A fitted model's guesses for materials that may not exist (not calculations):

We ran ML-r²SCAN+rVV10 shifted to the HSE06 gap on CsAl(NH2)4 in P4/n and found that its n (E ∥ c, λ = 589 nm) is 1.68.
When Ca2FeSb2 in Cmc21 is calculated with ML-r²SCAN+rVV10 shifted to the HSE06 gap, the n (E ∥ c, λ = 589 nm) is 3.91.